Machine-learning estimates, not calculations

theta-Al2O3, Fe on Al's site next to interstitial C / ML-predicted HSE06 / pair binding energy (Fe_Al(-1) + C_i(-2) → Fe_Al–C_i(-3)) -0.25 eV
beta-Ga2O3 (C2/m), Re on Ga's site next to interstitial Ga / surrogate HSE06 (remark: shallow levels aren't counted) / transition level above valence band (+6/+5) 0.77 eV
zinc-blende ZnSe (F-43m), S on the Se site paired with a Ni atom at an interstitial site / estimated HSE06 (remark: shallow levels aren't counted) / ε(+2/+1) − E_V 0.4 eV
ZrO2 (P42/nmc), migration of interstitial arsenic, tetragonal, charge +5 / surrogate HSE06 / activation energy for migration 2.69 eV
HfSiO4, S_O-V_O pair with charge +1, zircon-type / estimated HSE06 / long-range migration barrier 3.45 eV
monoclinic HfO2, complex of Ta on the Hf site and a Be atom at an interstitial site / ML-estimated HSE06 / defect-pair binding energy for Ta_Hf(-1) + Be_i(-1) → Ta_Hf–Be_i(-2) 0.37 eV
4H-SiC, Mg_C substitutional defect next to the Si-on-C substitution / ML-HSE06 / energy released by the reaction Mg_C(+1) + Si_C(0) → Mg_C–Si_C(+1) 0.96 eV
rutile TiO2, +3 state of Re(i) / ML-predicted HSE06 / energy barrier for diffusion (excluding formation) 2.19 eV